Estimated by a model fitted to DFT

According to ML-r²SCAN+rVV10, rock salt-structured ZrN(110) with an Os(0001) overlayer (remark: this method has passed no lab check, and failed one on pairs that react) has an interfacial cleavage energy of 3.81 J/m².
According to ML-r²SCAN+rVV10, HgF2(110) on an Ag2SiS3(001) substrate has a work of separation (WoS) of 0.49 J/m².
At the ML-r²SCAN+rVV10 level, Au(100) on a Cs2TeCl6(110) substrate (remark: this method failed a lab check: work of separation) shows a work of separation (WoS) of 0.36 J/m².
At the ML-r²SCAN+rVV10 level, CuMnAs(001) on a BaO(100) substrate (remark: this method failed a lab check: work of separation) shows a work of separation (WoS) of 1.22 J/m².
At the ML-r²SCAN+rVV10 level, AuSn4(001) on a HfH2(101) substrate shows a work of separation (WoS) of 1.36 J/m².
At the ML-r²SCAN+rVV10 level, Ca3SnO(110) on a CuInS2(101) substrate shows a work of separation (WoS) of 1.74 J/m².
According to ML-r²SCAN+rVV10, Fm-3m NiO(100) on F-43m ScPdSb(110) has a work of separation (WoS) of 1.05 J/m².
At the ML-r²SCAN+rVV10 level, NiGe(001) on a TaO2(101) substrate shows a work of separation (WoS) of 1.62 J/m².
According to ML-r²SCAN+rVV10, Ir2P(100) on a WO3(001) substrate (remark: this method failed a lab check: work of separation) has a work of separation (WoS) of 1.01 J/m².
According to ML-r²SCAN+rVV10, Pt2Ge(10-10) on a FeS2(100) substrate (remark: this method failed a lab check: work of separation) has a work of separation (WoS) of 1.59 J/m².
According to ML-r²SCAN+rVV10, Sn(101) on a TbHg(111) substrate has a work of separation (WoS) of 2.15 J/m².
According to ML-r²SCAN+rVV10, Nb5N6(10-10) on a TiIr3(100) substrate has a work of separation (WoS) of 4.73 J/m².